- AgAuS4 in P31m: ML-DFT-HSE06 estimated band gap 0.82 eV
- baddeleyite-structured ZrO2(−111) with a K(110) overlayer: ML-r2SCAN+rVV10 with HSE06 band edges electron barrier 0.38 eV
- TiBe2Si2(101) surface in I4/mmm: ML-DFT-PBEsol surface energy 1.19 J/m²
- tin monosulfide in Pnma, bromine-for-sulfur substitution: ML-r2SCAN+rVV10 with HSE06 band edges (remark: further charges may be stable) transition level above valence band (+1/0) 1.16 eV
- K2VTe2S in C2/m: ML-DFT-HSE06 estimated band gap 1.74 eV
- Li2O(111) with a Ni(111) overlayer: ML-r2SCAN+rVV10 (remark: this method failed a lab check) work of separation 0.73 J/m²
- NaInTiO4 in C2: ML-DFT-r2SCAN mean lattice thermal conductivity with one isotope of each element at 300 K by the Boltzmann equation in r2SCAN 4.0 W/(m K)
- amorphous Si64Zn32Al4 oxide: ML-r2SCAN+rVV10 (remark: a learned potential made the glass) density 2.99 g/cm³
- melt-quenched amorphous 63.9P2O5·36.1TiO2: ML-r2SCAN+rVV10 (remark: a learned potential made the glass) density 2.83 g/cm³
- 1L-TiS3/VTe2: ML-r2SCAN+rVV10 unrelaxed work of separation 0.31 J/m²
- La2TaU4N7(11-1) surface in P1: ML-DFT-r2SCAN surface energy 1.40 J/m²
- Sb(0001)/TaP(001) interface: ML-r2SCAN+rVV10 (remark: this method failed a lab check) work of separation 2.57 J/m²
- ZrWO4 in C2/m: ML-r2SCAN+U bulk modulus 228 GPa
- BaRh2Ga5 in Immm: ML-DFT-r2SCAN estimated band gap 0.00 eV
- orthorhombic SrZrO3(001) on top of CdO(100): ML-r2SCAN+rVV10 with HSE06 band edges valence offset (film less substrate) -0.56 eV
- thallium indium disulfide in P63/mmc: ML-DFT-r2SCAN electronic permittivity by r2SCAN 8.7